| formula | space group | case | functional | result |
|---|---|---|---|---|
| WV2Fe9 | R-3m | - | ML-r2SCAN | magnetisation 1.318 T |
| Mn1 P4 Sr4 | P42/nmc, no. 137 | - | ML-r2SCAN+rVV10 | isochoric specific heat at 298 K 0.398 J/(g K) |
| B2 Ni13 | P42/mcm, no. 132 | - | ML-r2SCAN | highest plasma frequency 3.78 eV |
| Ba4GeSe2 | I-42d | (110) surface | ML-r2SCAN | filled surface states above valence top 0.155 eV |